Properties predicted by machine learning for possibly hypothetical materials (not simulated directly)

Calculations on the Ca0.5Ba0.5GeO3/barium titanate interface on KTaO3(001) with an ML model of a dielectric-dependent hybrid + spin-orbit coupling (remark: this method failed a lab check) yield a conduction band offset E_c(BaTiO3) − E_c(Ba0.5Ca0.5GeO3) of 1.42 eV.
Calculations on the Na0.5K0.5SbO3/Ca0.5Sr0.5ZrO3 interface on SrSnO3(001) with an ML model of a dielectric-dependent hybrid + spin-orbit coupling (remark: this method failed a lab check) yield a conduction band offset E_c(Sr0.5Ca0.5ZrO3) − E_c(K0.5Na0.5SbO3) of 3.95 eV.
With an ML model of a dielectric-dependent hybrid + spin-orbit coupling, we obtain for KNbO3/PbSnO3 on CaHf0.75Ti0.25O3(001) (remark: this method failed a lab check) a conduction band offset E_c(PbSnO3) − E_c(KNbO3) of 0.70 eV.
With an ML model of a dielectric-dependent hybrid + spin-orbit coupling, we obtain for the KSb0.5Nb0.5O3/BiLuO3 interface on BaZr0.75Ti0.25O3(001) (remark: this method failed a lab check) a conduction band offset E_c(BiLuO3) − E_c(KNb0.5Sb0.5O3) of 0.79 eV.
Calculations on the BiSc0.25Al0.75O3/lead hafnate interface on LSAT(001) with an ML model of a dielectric-dependent hybrid + spin-orbit coupling (remark: this method failed a lab check) yield a conduction band offset E_c(PbHfO3) − E_c(BiAl0.75Sc0.25O3) of 0.14 eV.
Calculations on the Bi0.5La0.5ScO3/BaGe0.5Sn0.5O3 interface on BaHf0.75Ge0.25O3(001) with an ML model of a dielectric-dependent hybrid + spin-orbit coupling (remark: this method failed a lab check) yield a conduction band offset E_c(BaSn0.5Ge0.5O3) − E_c(La0.5Bi0.5ScO3) of -2.91 eV.
Calculations on the Pb0.5Ca0.5ZrO3/Na0.5K0.5TaO3 interface on LSAT(001) with an ML model of a dielectric-dependent hybrid + spin-orbit coupling (remark: this method failed a lab check) yield a conduction band offset E_c(K0.5Na0.5TaO3) − E_c(Ca0.5Pb0.5ZrO3) of -1.58 eV.
With an ML model of a dielectric-dependent hybrid + spin-orbit coupling, we obtain for the β-Al1.25In0.25Ga0.5O3/β-Sc2O3 interface on β-AlGaO3(010) (remark: this method failed a lab check) a conduction band offset E_c(β-Sc2O3) − E_c(β-Al1.25In0.25Ga0.5O3) of 0.59 eV.